Approximate values from a learned model (not calculations):

When NiAs-type IrSb is calculated with ML-PBEsol with spin–orbit coupling, the resistivity at 300 K is 24.6 μΩ cm.
When Rh24Al7Mg [Imm2] is calculated with ML-DFT-r2SCAN, the shear modulus is 107 GPa.